These calculated values have been blurred a little, so none is exact

4H-SiC in P63mc, As–P complex (AsSi–PSi) by approximate HSE06 -> pairing energy (positive means attraction) for Fermi energy at mid-gap -0.92 eV
monoclinic ZrO2 in P21/c, Hf on Zr's site next to interstitial F by approximate HSE06 (remark: Hf_Zr–F_i can rearrange into a lower defect; the host may rearrange around F_i(0); F_i can rearrange into a lower defect) -> pairing energy (positive means attraction) for Hf_{Zr}^{×} + F_{i}^{×} ⇌ (Hf_{Zr}–F_{i})^{×} 0.02 eV
baddeleyite-type HfO2, Lu–S complex (LuHf–SO) by approximate HSE06 (remark: a level of Lu_Hf–S_O may be missing) -> pairing energy (positive means attraction) for Lu_{Hf}′ + S_{O}^{••} ⇌ (Lu_{Hf}–S_{O})^{•} 0.98 eV
c-Si, Sn-vacancy complex (SnSi–VSi) by approximate HSE06 -> pairing energy (positive means attraction) for Sn_{Si}^{×} + V_{Si}^{•} ⇌ (Sn_{Si}–V_{Si})^{•} 1.26 eV
c-In2O3, Si–Zr complex (SiIn–ZrIn) by approximate HSE06 -> pairing energy (positive means attraction) for Fermi level at the host's own trapped hole's level -0.14 eV
InGaZnO4 in P2/m, N on O's site next to a vacancy of In, an ordered alloy by approximate HSE06 -> pairing energy (positive means attraction) for N_{O}^{×} + V_{In}′′′ ⇌ (N_{O}–V_{In})′′′ -0.11 eV
β-Ga2O3 in C2/m, In on Ga's site next to Zn on Ga's site by approximate HSE06 -> pairing energy (positive means attraction) for neutral defects 0.1 eV
wurtzite GaN in P63mc, Sc on Ga's site next to interstitial Be by approximate HSE06 -> pairing energy (positive means attraction) for Fermi energy at mid-gap 0.77 eV
sapphire (Al2O3), C–O complex (C_{Al}–O_{i}) by approximate HSE06 -> pairing energy (positive means attraction) for C_{Al}^{•} + O_{i}^{×} ⇌ (C_{Al}–O_{i})^{•} 1.38 eV
2H-MoS2, C–W complex (CS–WMo) by approximate HSE06 -> pairing energy (positive means attraction) for C_{S}′ + W_{Mo}^{×} ⇌ (C_{S}–W_{Mo})′ -0.08 eV
ordered Hf0.5Zr0.5O2 in Pc, Al–N complex (AlZr–NO), an ordered alloy by approximate HSE06 -> pairing energy (positive means attraction) for Al_{Zr}′ + N_{O}′ ⇌ (Al_{Zr}–N_{O})′′ -0.75 eV
zinc-blende GaAs in F-43m, B–vacancy complex (BGa–VAs) by approximate HSE06 (remark: B_Ga–v_As can rearrange into a lower defect; v_As can rearrange into a lower defect) -> pairing energy (positive means attraction) for Fermi energy at the valence band edge -0.11 eV